Estimated by a model fitted to DFT

Calculations on InAs (110) covered by PdGa (110) with estimated r2SCAN+rVV10 (remark: this method failed a lab check: work of separation) yield a work of separation of 1.52 J/m².

With estimated r2SCAN+rVV10, we obtain for BiInO₃ (110) covered by Cu₂ZnGeTe₄ (001) a work of separation of 0.97 J/m².

With estimated r2SCAN+rVV10, we obtain for Pm-3m ZrIr3(100) on I4/mcm Cr5B3(101) a work of separation of 6.03 J/m².

Calculations on Hf₃Al₃C₅ (0001) covered by LiTl (100) with estimated r2SCAN+rVV10 yield a work of separation of 1.76 J/m².

With estimated r2SCAN+rVV10, we obtain for TiIr₃ (110) covered by CaAg (001) a work of separation of 3.36 J/m².

With estimated r2SCAN+rVV10, we obtain for Tc (0001) covered by AuSn (0001) a work of separation of 2.98 J/m².

Calculations on BeTe (110) covered by HoN (100) with estimated r2SCAN+rVV10 yield a work of separation of 0.55 J/m².

With estimated r2SCAN+rVV10, we obtain for R-3m PtTe(0001) on I41/amd Sn(110) a work of separation of 0.7 J/m².

Calculations on Ag (110) covered by Sr (101̄0) with estimated r2SCAN+rVV10 yield a work of separation of 1.62 J/m².

With estimated r2SCAN+rVV10, we obtain for Pm-3m YZn(100) on P4/nmm TaMoN(001) a work of separation of 2.46 J/m².

Calculations on P213 PdGa(100) on Fd-3m Y2Ti2O7(100) with estimated r2SCAN+rVV10 (remark: this method failed a lab check: work of separation) yield a work of separation of 0.95 J/m².

With estimated r2SCAN+rVV10, we obtain for Ca₂Nb₂O₇ (110) covered by ZnTe (110) a work of separation of 0.34 J/m².

With estimated r2SCAN+rVV10, we obtain for R-3m RbNdSe2(10-11) on Fm-3m SrS(100) a work of separation of 0.29 J/m².

Calculations on LaSeF (0001) covered by PdCoO₂ (011̄5) with estimated r2SCAN+rVV10 (remark: this method failed a lab check: work of separation) yield a work of separation of 1.75 J/m².

Calculations on MgSiAs₂ (100) covered by CoB (001) with estimated r2SCAN+rVV10 (remark: this method failed a lab check: work of separation) yield a work of separation of 2.51 J/m².

Calculations on PbF₄ (001) covered by SnF₃ (100) with estimated r2SCAN+rVV10 yield a work of separation of 0.63 J/m².

Calculations on TaB (001) covered by Hf₃AlN (010) with estimated r2SCAN+rVV10 yield a work of separation of 5.64 J/m².

With estimated r2SCAN+rVV10, we obtain for Sr₃Ti₂O₇ (001) covered by IrGe (001) (remark: this method failed a lab check: work of separation) a work of separation of 1.06 J/m².

With estimated r2SCAN+rVV10, we obtain for Ag₃Sn (001) covered by Ti₃B₄ (001) a work of separation of 2.53 J/m².

Calculations on YScO₃ (001) covered by V₃B₂ (201) with estimated r2SCAN+rVV10 (remark: this method failed a lab check: work of separation) yield a work of separation of 2.8 J/m².

With estimated r2SCAN+rVV10, we obtain for Pd₂Si (0001) covered by Cu₃Sn (100) a work of separation of 2.6 J/m².

Calculations on La₁₀Si₈O₃ (101̄0) covered by TaNi₃ (100) with estimated r2SCAN+rVV10 yield a work of separation of 2.95 J/m².

With estimated r2SCAN+rVV10, we obtain for Na₂O (111) covered by Pd₂Si (0001) (remark: this method failed a lab check: work of separation) a work of separation of 1.11 J/m².

Calculations on BaHBr (001) covered by MgAu (110) with estimated r2SCAN+rVV10 (remark: this method failed a lab check: work of separation) yield a work of separation of 0.38 J/m².

With estimated r2SCAN+rVV10, we obtain for hexagonal CdSe (0001)A covered by ZrB₂ (0001) (remark: this method failed a lab check: work of separation) a work of separation of 2.92 J/m².

Calculations on V₈N (110) covered by SrMg (110) with estimated r2SCAN+rVV10 yield a work of separation of 2.13 J/m².

Calculations on cubic HfO₂ (111) covered by Mo₃Ga (111) with estimated r2SCAN+rVV10 (remark: this method failed a lab check: work of separation) yield a work of separation of 1.89 J/m².

Calculations on P-3m1 Ti2O(10-10) on I4/m Zr5Te4(110) with estimated r2SCAN+rVV10 yield a work of separation of 2.53 J/m².

With estimated r2SCAN+rVV10, we obtain for MnSe (100) covered by HoMg (100) (remark: this method failed a lab check: work of separation) a work of separation of 2.2 J/m².

Calculations on SrMg₂As₂ (0001) covered by Sb (0001) with estimated r2SCAN+rVV10 (remark: this method failed a lab check: work of separation) yield a work of separation of 0.61 J/m².

With estimated r2SCAN+rVV10, we obtain for Pmmn Ag3Sn(100) on Pm-3n V3Ge(111) a work of separation of 2.71 J/m².

Calculations on Ga₂O₃ (0001) (corundum type) with a Tl (0001) overlayer with estimated r2SCAN+rVV10 (remark: this method failed a lab check: a work of adhesion's change between two substrates) yield a work of separation of 0.84 J/m².